Surrogate-model predictions

## Pnnm PtGe2(101) on Fd-3m Si(110)
surrogate r2SCAN+rVV10 results
remark: this method failed a lab check: work of separation
work of separation (WoS): 2.4 J/m2

## cobalt(111) (Fm3̄m) on a calcium uranate (011̄2) (R3̄m) substrate
surrogate r2SCAN+rVV10 results
remark: this method failed a lab check: work of separation
work of separation (WoS): 1.9 J/m2

## gold(001) coating on Sn-terminated titanium tin carbide (0001)
surrogate r2SCAN+rVV10 results
remark: this method has passed no lab check, and failed one on pairs that react
interfacial cleavage energy: 2.1 J/m2

## platinum silicide (011) (Pnma) on a NbRu(110) (P4/mmm) substrate
surrogate r2SCAN+rVV10 results
work of separation (WoS): 4.1 J/m2

## praseodymium scandate (001) (Pnma) on a lanthanum copper oxyselenide (102) (P4/nmm) substrate
surrogate r2SCAN+rVV10 results
work of separation (WoS): 1.2 J/m2

## nickel arsenide (101̄0) (P6₃/mmc) on a magnesium tungstate (010) (P2/c) substrate
surrogate r2SCAN+rVV10 results
remark: this method failed a lab check: work of separation
work of separation (WoS): 0.3 J/m2

## BaMg₂P₂(0001) (P3̄m1) on a lithium chloride (100) (Fm3̄m) substrate
surrogate r2SCAN+rVV10 results
work of separation (WoS): 0.5 J/m2

## P-6m2 WC(10-10) on Fm-3m Co2MnSi(211)
surrogate r2SCAN+rVV10 results
work of separation (WoS): 4.2 J/m2

## CuZn(110) coating on α-cristobalite-type silica(101)
surrogate r2SCAN+rVV10 results
remark: this method failed a lab check: a work of adhesion's change between two substrates
interfacial cleavage energy: 0.3 J/m2

## trimolybdenum silicide (110) (Pm3̄n) on a ceria(110) (Fm3̄m) substrate
surrogate r2SCAN+rVV10 results
remark: this method failed a lab check: work of separation
work of separation (WoS): 2.9 J/m2

## magnesium diboride (101̄1) (P6/mmm) on a RbHoO₂(0001) (R3̄m) substrate
surrogate r2SCAN+rVV10 results
remark: this method failed a lab check: work of separation
work of separation (WoS): 0.3 J/m2

## P-3m1 Sb2Te(0001) on Fm-3m TaC(100)
surrogate r2SCAN+rVV10 results
work of separation (WoS): 0.8 J/m2